Surrogate-model predictions

{"compound": "wurtzite GaN", "space_group": "P63mc", "system": "Ca on Ga's site next to W on Ga's site", "method": "surrogate HSE", "binding energy ((Ca_Ga-W_Ga)⁰ from Ca_Ga⁻¹ + W_Ga⁺¹, positive if bound) [eV]": 0.68}